a-Si₀.₈₈Zr₀.₁₂O₁.₃₃₃N₀.₄₄₄ by ML-r2SCAN+rVV10 (remark: a learned potential made the glass) → formation energy -2.47 eV/atom
film of ruthenium aluminide (110) on calcium titanate (001) by ML-r2SCAN+rVV10 (remark: this method failed a lab check) → work of separation 1.37 J/m²
chromium oxyhydroxide (CrO(OH)) [#62], (100) surface by ML-r2SCAN+rVV10 → surface energy 1.25 J/m²
antimony pentaselenide (Sb₂Se₅) [#65] by ML-HSE06 hybrid DFT → estimated band gap 0.10 eV
Zn₀.₃₁₂₅Cd₀.₆₈₇₅Te–Zn₀.₂₅Mg₀.₇₅Te heterointerface on a (001) CdS₀.₅Te₀.₅ substrate by ML-HSE06 + SOC (remark: this method failed a lab check) → electron barrier from the first layer into the second 0.68 eV
(H₃O)₂Ti₂O₂N₈ [#12] by ML-r2SCAN+rVV10 → hole mass 4.7 m_e
Mo host with Se solute at T = 550 K by ML-r2SCAN meta-GGA → free energy of segregation to grain boundaries -1.49 eV
Ba₄Nb₂O₉ [#150], pair of Ba_Nb and Nb_Ba antisite defects, charge: 0 by ML-r2SCAN meta-GGA → energy to exchange two nearby atoms 3.50 eV
Ti₅ZnGeN₈ [#38] by ML-r2SCAN meta-GGA → formation energy -1.27 eV per atom
Y₄SnAsSe₂ [#10] by ML-r2SCAN meta-GGA → plasma frequency 3.62 eV
Co₄Ru₂OsGa₅ [#123] by ML-r2SCAN meta-GGA → bulk modulus 209 GPa
Li2VWO6 [P-1] by ML-r2SCAN+U → formation energy -2.37 eV per atom